# ML estimates for materials that may not exist (not first-principles results)

ML-r2SCAN with HSE06 band edges run on BaCaMgTe3 in R3m, Li on Ca's site (remark: further charges may be stable) finished: acceptor ionization energy (0/-1) = 0.27 eV